formula & space group & case & functional & remark & result \\
\hline
amorphous Si81Al10Ti9 oxynitride with 37% N & - & - & an ML model of a learned potential & - & density 2.7 g/cm³ \\
CsNaO & I4/mmm, no. 139 & point defect v_Na, in the growth that favours it most & ML-r2SCAN+rVV10 with HSE06 band edges & further charges may be stable & formation energy with Fermi level in mid gap 0.3 eV \\
V4C3 & Cmmm & - & ML-r2SCAN & - & resistivity at 300 K 29 μΩ cm \\
ZrN/Si (100) interface, with P segregation & - & - & ML-r2SCAN with HSE06 band edges & this method failed a lab check & electron barrier 0.4 eV \\
Lu2Te4I & R-3m, no. 166 & - & ML-r2SCAN+rVV10 & - & bulk modulus 26 GPa \\
Cd3Ni on amorphous HfO2 & - & - & ML-r2SCAN & a learned potential made the glass; this method failed a lab check & effective work function 3.8 eV \\
C3H7ClN6 & C2/m & - & ML-r2SCAN+rVV10 & - & predicted band gap 4.2 eV \\
ordered K1.5Na1.5Ni2O4(130) & Cmcm, no. 63 & from the bulk band edges & ML-HSE06 & - & ionization potential 4.0 eV \\
Pm-3m RuAl(110) on P42/mnm GeO2(100), fit 3 & - & - & ML-r2SCAN+rVV10 with HSE06 band edges & this method failed a lab check & electron barrier 0.2 eV \\
Zr5Si2 & Pnma, no. 62 & - & ML-HSE06 & - & predicted band gap 0.0 eV \\
monolayer antimonene on Zr(10-10) & - & - & ML-r2SCAN+rVV10 & - & unrelaxed work of separation 5.1 J/m² \\
Bi2Se3 & C2/m, no. 12 & point defect As_Se, in the growth that favours it most & ML-r2SCAN+rVV10 with HSE06 band edges & further charges may be stable & formation energy with Fermi level in mid gap 0.8 eV \\